Properties predicted by machine learning for materials that may not exist (not calculations).

We ran ML-DFT-r2SCAN on a neutral Ba vacancy in Ba-Nb-Bi-Au compound BaNbBi2Au4 in P1, triclinic (Ba-rich growth conditions) and found that its formation enthalpy is 3.41 eV.
We ran ML-r2SCAN+rVV10 on a neutral Rb vacancy in rubidium lithium bromide (RbLi2Br3) in Immm, orthorhombic (Rb-rich growth conditions) and found that its formation enthalpy is 5.37 eV.
We ran ML-DFT-r2SCAN on a neutral N vacancy in LuPtN in F-43m (N-rich) and found that its formation enthalpy is 1.74 eV.
When a neutral S vacancy in ordered SiSe1.5S0.5 in Cm, monoclinic (S-rich growth conditions) is calculated with ML-r2SCAN+rVV10, the formation enthalpy is 2.38 eV.
When a neutral C vacancy in Ta5Nb3C4 in P3m1 (C-rich) is calculated with ML-DFT-r2SCAN, the formation enthalpy is 2.84 eV.
When a neutral Cr vacancy in Ag2CrO5 in C2/c (Cr-rich) is calculated with ML-DFT-r2SCAN, the formation enthalpy is 8.88 eV.
When a neutral C vacancy in Li2Ge3C5 in C2/m, monoclinic (C-rich growth conditions) is calculated with ML-DFT-r2SCAN, the formation enthalpy is 1.69 eV.
When a neutral Si vacancy in palladium silicide (PdSi64) in P-43m, cubic (Si-rich growth conditions) is calculated with ML-r2SCAN+rVV10, the formation enthalpy is 2.55 eV.
We ran ML-DFT-r2SCAN on a neutral Cu vacancy in lanthanum nickel copper germanide (LaNiCuGe2) in P4/nmm, tetragonal (Cu-rich growth conditions) and found that its formation enthalpy is 0.89 eV.
We ran ML-r2SCAN+rVV10 on a neutral Ni vacancy in LaNi8AsP3 in Pmc21 (Ni-rich) and found that its formation enthalpy is 0.47 eV.
When a neutral Rh vacancy in Rh-Hf-Au compound Rh4HfAu3 in P63/mmc, hexagonal (Rh-rich growth conditions) is calculated with ML-DFT-r2SCAN, the formation enthalpy is 0.83 eV.
We ran ML-DFT-r2SCAN on a neutral Sc vacancy in potassium scandium oxide (KSc3O5) in P21/m, monoclinic (Sc-rich growth conditions) and found that its formation enthalpy is 12.87 eV.
When a neutral Cu vacancy in copper platinum sulfide (CuPtS2) in P-4m2, tetragonal (Cu-rich growth conditions) is calculated with ML-r2SCAN+rVV10, the formation enthalpy is 1.15 eV.
We ran ML-r2SCAN+rVV10 on a neutral Rb vacancy in CsLu2AlRbS3 in Cmc21 (Rb-rich) and found that its formation enthalpy is 1.07 eV.
When a neutral Co vacancy in iron cobalt silicide (Fe2CoSi) in Cmcm, orthorhombic (Co-rich growth conditions) is calculated with ML-DFT-r2SCAN, the formation enthalpy is 1.28 eV.
When a neutral Be vacancy in scandium beryllium arsenide (Sc2BeAs) in Pmmn, orthorhombic (Be-rich growth conditions) is calculated with ML-DFT-r2SCAN, the formation enthalpy is 0.89 eV.